Neither calculated nor measured, every value below is a machine-learned model's estimate of what the named method would find. Some random noise has been added.

The short answer is that the ML-estimated r²SCAN dopant segregation energy (best interface site relative to the semiconductor interior, negative if the interface is preferred) for interstitial Ta at the Si(001) face beneath a layer of Nb₃Ge (A15) (remark: an idealized interface) is -2.4 eV.
The entry for Au_C–Bᵢ in diamond (C) records the ML-estimated HSE06 pair binding energy (neutral defects, > 0 is attractive) as about 4.8 eV.
Here the work of separation (relaxed, with the impurity staying on whichever surface gives the lower energy) for the TiN(001)/OsO₂(110) stack with S at 1/3 monolayer coverage between the layers (remark: this method has passed no lab check, and failed one on pairs that react) is given by ML-estimated r²SCAN+rVV10 as 2.1 J m-2.
The short answer is that the ML-estimated r²SCAN interface segregation energy (lowest-energy interface site minus semiconductor bulk site) for the N interstitial at the junction of Nb and Si(001) (remark: an idealized interface) is -2.6 eV.
Question: For a dopant-vacancy complex of composition SAl3V in diamond-cubic Ge (remark: all defects neutral), what is the total vacancy-dopant binding energy in ML-estimated HSE06? Answer: about 3.62 eV.
Q: What is the ML-estimated r²SCAN best-site segregation energy (interface minus semiconductor interior) for the PdCu/Ge(001) heterointerface hosting one Fe atom in an interstitial position (remark: an idealized interface)? A: -2.6 eV.
Here the binding energy (positive if they attract) (between neutral defects) for the Te–Sc complex (Te_{Si}–Sc_{Si}) in Si is given by ML-estimated HSE06 as about 2.50 eV.
Applied to substitutional Be at the interface of Si(110) with an overlayer of Ag (remark: an idealized interface), ML-estimated r²SCAN gives the best-site segregation energy as -0.9 eV.
We report the ML-estimated HSE06 interstitial trapping energy (energy before capture minus energy after, neutral charge states throughout) for an extra O atom between lattice sites held at a vacancy decorated with four Al on adjacent substitutional sites in diamond-cubic Ge (Fd-3m) as 4.40 eV.
In this work, the binding energy (positive if they attract) (between neutral defects) for the gold-iron pair (Au_i–Fe_Si) in zinc-blende SiGe (#216, an ordered alloy) at the ML-estimated HSE06 level is 2.28 eV.
The segregation energy (final minus initial energy as the dopant leaves the semiconductor interior for the best interface site) that ML-estimated r²SCAN assigns to the O interstitial located at the SiGe(001)/CaBi₂ (relaxed from COD 7226121) boundary (remark: an idealized interface) is about -2.4 eV.
Applied to interstitial O added to a complex of one vacancy and one N on adjoining lattice sites in diamond-cubic germanium (remark: all defects neutral), ML-estimated HSE06 gives the incremental interstitial binding energy as 2.1 eV.
Evaluating the separation energy per unit area (after relaxation, impurity kept on the side that minimizes the energy) for a film of W(110) on Pd₂Si(0001) with 1.4e14 Si atoms per square centimetre at the interface (remark: this method has passed no lab check, and failed one on pairs that react) with ML-estimated r²SCAN+rVV10 gives about 3.98 J m-2.
Result for the (Pt(Si)–Alᵢ) defect complex in zinc-blende GeSi (an ordered alloy), ML-estimated HSE06 level, binding energy (positive if they attract) (between neutral defects): 2.6 eV.
If you need the segregation energy per atom (most stable interface position minus a position inside the semiconductor) for Se at a site normally held by Si at the YGe (CrB type)/SiGe(001) interface (remark: an idealized interface), ML-estimated r²SCAN gives -2.67 eV.
Estimated relaxed separation energy per unit area for the Na(110)/B-terminated TiB₂(0001) boundary decorated with 2.8 H atoms per square nanometre (remark: this method has passed no lab check, and failed one on pairs that react) (ML-estimated r²SCAN+rVV10): about 2.25 J m-2.
